Estimated by a model fitted to DFT

* HfO2 (space group Pca21), La on Hf's site next to interstitial Cu: estimated HSE06 (remark: shallow levels aren't counted) (-2/-4) CTL above the VBM 5.98 eV